Machine-learning estimates, not calculations

Calculations on the Na interstitial next to the N_i defect in polar orthorhombic HfO2 with ML-HSE06 (remark: shallow levels aren't counted) yield a depth of the +3/+2 level below the CBM of 4.35 eV.